Surrogate-model predictions

Q: What does surrogate r²SCAN+rVV10 give for Ir(111) on B-ended ScB2(11−21) (aluminium diboride structure) (remark: this method has passed no lab check, and failed one on pairs that react)?
A: The work of interfacial separation per unit area is 5.27 J/m².

Q: What does surrogate r²SCAN+rVV10 give for Li$_{3}$Sb(100) on top of SnS$_{2}$(0001)?
A: The interface separation energy is 0.87 J/m².

Task: estimate the surrogate r²SCAN+rVV10 result for Ac$_{2}$O$_{3}$(0001) on top of MgV$_{2}$O$_{6}$(10$\bar{1}$).
Answer: interface separation energy 1.52 J/m²

Task: estimate the surrogate r²SCAN+rVV10 result for I41/amd Sn(101) on I4/mmm In(110).
Answer: interface separation energy 0.99 J/m²

Q: What does surrogate r²SCAN+rVV10 give for Ba$_{2}$PbO$_{4}$(110) on top of RbTmO$_{2}$(0001)?
A: The interface separation energy is 0.37 J/m².

Task: estimate the surrogate r²SCAN+rVV10 result for fcc Co(111) on top of LaGa$_{2}$(10$\bar{1}$2).
Answer: interface separation energy 2.66 J/m²

Task: estimate the surrogate r²SCAN+rVV10 result for Cu(111) on B-ended MgB2(0001) (aluminium diboride structure) (remark: this method has passed no lab check, and failed one on pairs that react).
Answer: work of interfacial separation per unit area 4.03 J/m²

Task: estimate the surrogate r²SCAN+rVV10 result for PdHg(110) on top of PbF$_{2}$(111) (remark: this method failed a lab check: work of separation).
Answer: interface separation energy 0.45 J/m²

Q: What does surrogate r²SCAN+rVV10 give for YSi(010) on top of ScAl$_{3}$(110)?
A: The interface separation energy is 2.3 J/m².

Task: estimate the surrogate r²SCAN+rVV10 result for WSi$_{2}$(110) on top of RhTe(10$\bar{1}$1).
Answer: interface separation energy 3.02 J/m²

Q: What does surrogate r²SCAN+rVV10 give for Fm-3m DyH2(110) on I4/mcm Zr2Ni(110)?
A: The interface separation energy is 2.2 J/m².

Q: What does surrogate r²SCAN+rVV10 give for Fm-3m GdSb(100) on Cmcm InBr(010) (remark: this method failed a lab check: work of separation)?
A: The interface separation energy is 0.82 J/m².

Task: estimate the surrogate r²SCAN+rVV10 result for HoHg(110) on top of Y$_{2}$O$_{3}$(110) (remark: this method failed a lab check: work of separation).
Answer: interface separation energy 2.06 J/m²

Task: estimate the surrogate r²SCAN+rVV10 result for ZrRu(110) on top of Pd$_{2}$Si(0001).
Answer: interface separation energy 3.65 J/m²

Q: What does surrogate r²SCAN+rVV10 give for Cmcm Pd3Te2(110) on P-3m1 Ti2O(0001)?
A: The interface separation energy is 4.13 J/m².

Task: estimate the surrogate r²SCAN+rVV10 result for Nb$_{2}$C(201) on top of WP$_{2}$(021).
Answer: interface separation energy 4.08 J/m²

Q: What does surrogate r²SCAN+rVV10 give for P6/mmm ZrB2(10-11) on R-3m AgInO2(01-12) (remark: this method failed a lab check: work of separation)?
A: The interface separation energy is 2.47 J/m².

Q: What does surrogate r²SCAN+rVV10 give for LuS(100) on top of TmTl(100)?
A: The interface separation energy is 2.08 J/m².

Q: What does surrogate r²SCAN+rVV10 give for Zr$_{5}$Si$_{3}$(10$\bar{1}$0) on top of NbGe$_{2}$(10$\bar{1}$0)?
A: The interface separation energy is 3.6 J/m².

Task: estimate the surrogate r²SCAN+rVV10 result for TiSi(210) on top of Os(0001).
Answer: interface separation energy 4.56 J/m²

Task: estimate the surrogate r²SCAN+rVV10 result for R-3m NaHoS2(10-14) on P3221 SiO2(10-10).
Answer: interface separation energy 1.47 J/m²

Task: estimate the surrogate r²SCAN+rVV10 result for Li$_{2}$Se(110) on top of BaZrO$_{3}$(110).
Answer: interface separation energy 1.21 J/m²

Task: estimate the surrogate r²SCAN+rVV10 result for P63/mmc NbSe2(0001) on Fm-3m PtIn2(110).
Answer: interface separation energy 1.03 J/m²

Task: estimate the surrogate r²SCAN+rVV10 result for CuAu(101) bonded to YF$_{3}$(010) (β-YF3 structure) (remark: this method failed a lab check: a work of adhesion's change between two substrates).
Answer: work of interfacial separation per unit area 0.38 J/m²

Task: estimate the surrogate r²SCAN+rVV10 result for NdHg(100) on top of Cu$_{2}$CdSnS$_{4}$(001) (remark: this method failed a lab check: work of separation).
Answer: interface separation energy 3.15 J/m²

Q: What does surrogate r²SCAN+rVV10 give for Th(111) on top of PbO(100) (remark: this method failed a lab check: work of separation)?
A: The interface separation energy is 0.76 J/m².

Task: estimate the surrogate r²SCAN+rVV10 result for Cr(100) on top of NbP(001).
Answer: interface separation energy 3.56 J/m²

Q: What does surrogate r²SCAN+rVV10 give for NiSi(111) on top of MoSe$_{2}$(0001) (remark: this method failed a lab check: work of separation)?
A: The interface separation energy is 1.09 J/m².

Task: estimate the surrogate r²SCAN+rVV10 result for Sb$_{2}$S$_{3}$(101) on top of K$_{2}$Pt(110).
Answer: interface separation energy 0.99 J/m²

Task: estimate the surrogate r²SCAN+rVV10 result for Co$_{2}$MnSi(111) on top of Sr$_{2}$NBr(0001) (remark: this method failed a lab check: work of separation).
Answer: interface separation energy 0.64 J/m²

Q: What does surrogate r²SCAN+rVV10 give for tetragonal MoO$_{2}$(100) on top of Nb$_{3}$B$_{4}$(001)?
A: The interface separation energy is 3.03 J/m².

Task: estimate the surrogate r²SCAN+rVV10 result for TiAl(001) on top of YIr$_{2}$(100).
Answer: interface separation energy 4.86 J/m²